Machine-learning estimates, not calculations

crystal, functional, remark, work of separation [J/m²]
film of cubic YP(100) on hexagonal Pt₂Si₃(0001), surrogate r2SCAN+rVV10, -, 1.8
Re(0001)/rock salt-type BaO(001) interface, surrogate r2SCAN+rVV10, this method failed a lab check: a work of adhesion's change between two substrates, 1.18
film of orthorhombic ScGe(010) on tetragonal Sn(110), surrogate r2SCAN+rVV10, -, 1.45
Im-3m Nb(111) on P63/mmc Ta2AlC(0001), surrogate r2SCAN+rVV10, -, 4.59
film of hexagonal NbB₂(10-11) on orthorhombic YGe(010), surrogate r2SCAN+rVV10, -, 2.69
film of body-centered cubic W(110) on hexagonal ScTe(10-11), surrogate r2SCAN+rVV10, -, 2.81
Ni(001)/N-terminated δ-MoN-type MoN(11−20) interface, surrogate r2SCAN+rVV10, "this method has passed no lab check, and failed one on pairs that react", 2.66
R3m InGaZnO4(11-20) on Fm-3m GeTe(111), surrogate r2SCAN+rVV10, -, 0.86
film of tetragonal CoPt(101) on monoclinic Pt₅Se₄(001), surrogate r2SCAN+rVV10, -, 1.96
film of hexagonal NiSb(10-11) on orthorhombic Rh₂S₃(100), surrogate r2SCAN+rVV10, this method failed a lab check: work of separation, 1.79
P4/nmm Ta2Se(001) on Fm-3m NaBr(100), surrogate r2SCAN+rVV10, this method failed a lab check: work of separation, 0.28
film of hexagonal Ta₃AlC₂(0001) on tetragonal SnO(001), surrogate r2SCAN+rVV10, this method failed a lab check: work of separation, 1.73
P63/mmc Hf3Al3C5(0001) on P-4m2 AlInP2(100) [zincblende (110)], surrogate r2SCAN+rVV10, this method failed a lab check: work of separation, 2.17
film of cubic KMgF₃(100) on orthorhombic PrScO₃(001), surrogate r2SCAN+rVV10, -, 1.15
P63/mcm Mn5Ge3(10-10) on P21/m NbSe3(001), surrogate r2SCAN+rVV10, -, 1.21
film of cubic TiC(100) on tetragonal PdHg(101), surrogate r2SCAN+rVV10, -, 1.58
Sb(0001)/Al-terminated γ-LiAlO2-type LiAlO₂(101) interface, surrogate r2SCAN+rVV10, this method failed a lab check: a work of adhesion's change between two substrates, 0.37
P4/mmm TiAl(001) on Pnma TiB(210), surrogate r2SCAN+rVV10, -, 4.15
film of tetragonal Ba₃SiO₅(112) on TiO₂(101) [I4₁/amd], surrogate r2SCAN+rVV10, -, 0.96
film of face-centered cubic Pt(111) on trigonal Ag₂F(01-11), surrogate r2SCAN+rVV10, -, 2.19
film of cubic Co₂MnSi(110) on hexagonal SrIn₂P₂(0001), surrogate r2SCAN+rVV10, this method failed a lab check: work of separation, 2.21
film of TiAl3-type NbGa₃(101) on orthorhombic Cu₂GeTe₃(121), surrogate r2SCAN+rVV10, -, 1.94
film of β-Co(110) on orthorhombic FeP₂(010), surrogate r2SCAN+rVV10, this method failed a lab check: work of separation, 3.37
film of B1 LiF(100) on tetragonal AcOBr(001), surrogate r2SCAN+rVV10, -, 0.25